# Surrogate-model predictions for materials that may not exist (not first-principles results)

| formula | space group | case | theory | remark | result |
|---|---|---|---|---|---|
| SnHgCuAgTe₄ | I4̄ | interstitial gallium atom (Gaᵢ) | an ML model of the study of a defect (r²SCAN, against HSE06's band edges) | further charges may be stable | formation energy of the defect with the Fermi level at mid-gap, under growth conditions that favour it 1.47 eV |
| CdGeAs₂O₈ | C2/m | - | ML-r²SCAN+rVV10, without spin-orbit coupling, over all directions | - | conduction-band effective mass 0.35 m_0 |
| melt-quenched amorphous titanium zirconium oxide (Zr/(Ti+Zr) = 0.47) | - | - | ML-r²SCAN with HSE06's shift | a learned potential made the glass; this method failed a lab check | predicted Tauc gap 4.19 eV |
| Na2YSbSe4 | P2/m | - | ML-r²SCAN+rVV10 | - | hole effective mass 0.60 m_0 |